Estimates, from a fitted model

Columns: ML-estimated direct gap E_g^d [eV]; ML-estimated Debye characteristic temperature [K]
Cu$_{0.74}$Zn$_{0.26}$O: 1.94 353
Sn2GeS4: 1.95 213
AuAgI$_4$: 1.02 118
Co$_3$Sr$_2$P$_4$H$_2$O$_{16}$: 3.86 466
Cu$_3$Te$_2$Br$_2$: 1.13 162
SnIn$_2$ZnAs$_4$: 0.68 259
AuLiCl$_4$: 2.74 149